According to ML-r²SCAN, orthorhombic Ni₂Al₃Y₃ (space group Immm) has a σ_abs/V for a small spherical nanoparticle in water at λ = 400–700 nm of 16.9 μm²/μm³.